Estimates for ideal, clean interfaces

According to surrogate r²SCAN+rVV10, C(001) (diamond structure) with a Hf(0001) overlayer (remark: this method failed its lab check) has a reversible work per unit area to separate the interface into two free surfaces of 4.61 J m-2.
At the surrogate r²SCAN+rVV10 level, CsS(010) [Immm]/HgI₂(001) [P4₂/nmc] shows a work per unit area to separate the interface into two free surfaces of 0.25 J m-2.
According to surrogate r²SCAN+rVV10, Li(110) [Im-3m]/AuBr(001) [P4₂/ncm] (remark: this method failed a lab check: work of separation) has a work per unit area to separate the interface into two free surfaces of 1.46 J m-2.
According to surrogate r²SCAN+rVV10, ScB₁₂(111) [Fm-3m]/Ga₄GeO₈(20-1) [C2/m] (remark: this method failed a lab check: work of separation) has a work per unit area to separate the interface into two free surfaces of 1.19 J m-2.
According to surrogate r²SCAN+rVV10, Mo₅Si₃(101) (W5Si3 structure) with a Cu(111) overlayer (remark: this method has passed no lab check, and failed one on pairs that react) has a reversible work per unit area to separate the interface into two free surfaces of 3.43 J m-2.
According to surrogate r²SCAN+rVV10, Cs₂Se₃(010) [Cmc2₁]/NdOBr(001) [P4/nmm] has a work per unit area to separate the interface into two free surfaces of 0.21 J m-2.
According to surrogate r²SCAN+rVV10, Pm-3m YbIn(111) on Cmcm ScSi(010) has a work per unit area to separate the interface into two free surfaces of 1.82 J m-2.
According to surrogate r²SCAN+rVV10, Al(110) [Fm-3m]/SiO₂(100) [P4₁2₁2] (remark: this method failed a lab check: work of separation) has a work per unit area to separate the interface into two free surfaces of 2.52 J m-2.
According to surrogate r²SCAN+rVV10, Pm-3m TiTc(111) on Cmcm NbB(001) has a work per unit area to separate the interface into two free surfaces of 4.8 J m-2.
At the surrogate r²SCAN+rVV10 level, TbMg(111) [Pm-3m]/InGaSb₂(001) [P-4m2] [zincblende (100)] (remark: this method failed a lab check: work of separation) shows a work per unit area to separate the interface into two free surfaces of 2.4 J m-2.
At the surrogate r²SCAN+rVV10 level, MgGeN₂(010) [Pna2₁]/InGaN₂(010) [Pmc2₁] [wurtzite (10-10)] shows a work per unit area to separate the interface into two free surfaces of 1.79 J m-2.
According to surrogate r²SCAN+rVV10, Fm-3m Au(100) on P-3m1 TiTe2(0001) has a work per unit area to separate the interface into two free surfaces of 0.97 J m-2.
According to surrogate r²SCAN+rVV10, NaRhO₂(10-14) [R-3m]/LiF(100) [Fm-3m] has a work per unit area to separate the interface into two free surfaces of 0.58 J m-2.
At the surrogate r²SCAN+rVV10 level, VN(100) [Fm-3m]/Nb₂B₃(010) [Cmcm] shows a work per unit area to separate the interface into two free surfaces of 3.03 J m-2.
According to surrogate r²SCAN+rVV10, P6/mmm NbB2(11-20) on Pmmn Cu3Al(001) has a work per unit area to separate the interface into two free surfaces of 2.95 J m-2.
At the surrogate r²SCAN+rVV10 level, P63/mmc Hf(0001) on R-3m SrSn2As2(0001) shows a work per unit area to separate the interface into two free surfaces of 1.59 J m-2.
At the surrogate r²SCAN+rVV10 level, Fm-3m Pd(110) on C2/m Nb2Se(100) shows a work per unit area to separate the interface into two free surfaces of 3.05 J m-2.
At the surrogate r²SCAN+rVV10 level, V-terminated SrVO₃(001) (cubic perovskite structure) with an AgMg(110) overlayer (remark: this method has passed no lab check, and failed one on pairs that react) shows a reversible work per unit area to separate the interface into two free surfaces of 1.34 J m-2.
At the surrogate r²SCAN+rVV10 level, Mo₅Ge₃(110) [I4/mcm]/YAg(110) [Pm-3m] shows a work per unit area to separate the interface into two free surfaces of 2.72 J m-2.
According to surrogate r²SCAN+rVV10, Ga(100) [Cmce]/Pd(110) [Fm-3m] has a work per unit area to separate the interface into two free surfaces of 4.33 J m-2.
According to surrogate r²SCAN+rVV10, Ta(110) [Im-3m]/Rb₃AuO(110) [Pm-3m] (remark: this method failed a lab check: work of separation) has a work per unit area to separate the interface into two free surfaces of 0.35 J m-2.
At the surrogate r²SCAN+rVV10 level, P213 CoSi(100) on I-42d SiO2(001) (remark: this method failed a lab check: work of separation) shows a work per unit area to separate the interface into two free surfaces of 1.54 J m-2.
According to surrogate r²SCAN+rVV10, Pt₃Ge₂(100) [Pnma]/Zn₃Mo₂O₉(001) [P2₁/m] (remark: this method failed a lab check: work of separation) has a work per unit area to separate the interface into two free surfaces of 0.99 J m-2.
According to surrogate r²SCAN+rVV10, Cmc21 Si2N2O(010) on I-42d SiO2(101) has a work per unit area to separate the interface into two free surfaces of 3.39 J m-2.
At the surrogate r²SCAN+rVV10 level, TmAu(110) [Pm-3m]/HfSi(210) [Pnma] shows a work per unit area to separate the interface into two free surfaces of 2.44 J m-2.
At the surrogate r²SCAN+rVV10 level, ZrB₁₂(110) [Fm-3m]/Ir(111) [Fm-3m] shows a work per unit area to separate the interface into two free surfaces of 5.76 J m-2.
At the surrogate r²SCAN+rVV10 level, Cmcm Pd3S(111) on I4/mmm Sm2O2Te(103) (remark: this method failed a lab check: work of separation) shows a work per unit area to separate the interface into two free surfaces of 1.54 J m-2.
At the surrogate r²SCAN+rVV10 level, AlB₂(0001) [P6/mmm]/Hf₂Ge(211) [I4/mcm] shows a work per unit area to separate the interface into two free surfaces of 3.94 J m-2.
At the surrogate r²SCAN+rVV10 level, Pnna BiNbO4(100) on R-3 CaPdF6(01-12) shows a work per unit area to separate the interface into two free surfaces of 0.65 J m-2.
At the surrogate r²SCAN+rVV10 level, InGaN₂(010) [Pmc2₁] [wurtzite (10-10)]/SrMoO₄(101) [I4₁/a] shows a work per unit area to separate the interface into two free surfaces of 0.82 J m-2.
At the surrogate r²SCAN+rVV10 level, Co(0001) [P6₃/mmc]/BaAgP(0001) [P6₃/mmc] (remark: this method failed a lab check: work of separation) shows a work per unit area to separate the interface into two free surfaces of 0.86 J m-2.
According to surrogate r²SCAN+rVV10, Ag(111) [Fm-3m]/Nb₅Si₃(101) [I4/mcm] has a work per unit area to separate the interface into two free surfaces of 2.45 J m-2.